CdZnAsP (space group P2$_1$2$_1$2$_1$) was studied in ML-r2SCAN+rVV10, where its low-frequency dielectric constant equals 21.
Si–As–Se glass (8 at.% Si, 56 at.% As and 36 at.% Se) was studied in ML-HSE06 (remark: a learned potential made the glass), where its predicted band gap excluding tail states equals 2.0 eV.
HfSrNbO$_x$ glass (Hf:Sr:Nb = 52:34:14) was studied in ML-r2SCAN+rVV10 (remark: a learned potential made the glass), where its E equals 93 GPa.
Within ML-HSE06 + SOC, Si0.40625Ge0.59375/GaAs0.875P0.125 on GaAs(110) (remark: this method failed a lab check) is found to have a valence band offset ΔE$_v$ (positive if lower in GaAs$_{0.875}$P$_{0.125}$) of 0.4 eV.
Within an ML model of the study of a defect (r2SCAN, against HSE06's band edges), the $\mathrm{Zn_{Ga}}$ defect in Li$_3$AgAu$_2$Ga$_6$O$_{12}$ (space group P$\bar{3}$1m) (remark: further charges may be stable) is found to have a defect formation energy (DFE) with E$_F$ at the center of the band gap, under defect-favoring growth conditions of -0.3 eV.
Within ML-r2SCAN, monoclinic LaAgMgTeO₆ (space group P2₁, No. 4) is found to have a m$_h$ of 6 m0.
A (1 1 0)-oriented surface of yttrium phosphate (YPO$_4$) (space group C222$_1$) was studied in ML-r2SCAN, where its ionisation energy equals 7.2 eV.
Within ML-r2SCAN, Y$_3$GaO$_6$ (1 1 0) (space group Cmc2$_1$) is found to have an E$_{surf}$ of 1.1 J m⁻².
Within an ML model of a learned potential, Ge–Sb–S glass (8 at.% Ge, 7 at.% Sb and 85 at.% S) is found to have a ρ$_{mass}$ of 2.4 g cm⁻³.
Within ML-r2SCAN+rVV10, Im-3m Ta(111) on I41/amd YVO4(100) (remark: this method failed a lab check) is found to have a work of separation per unit area of 2.0 J m⁻².
Within ML-r2SCAN, Pd$_3$Bi$_2$P (0 1 0) (space group Cmc2$_1$) is found to have a WF of 4.3 eV.
amorphous P59Y41 oxide was studied in ML-r2SCAN+rVV10 (remark: a learned potential made the glass), where its E equals 68 GPa.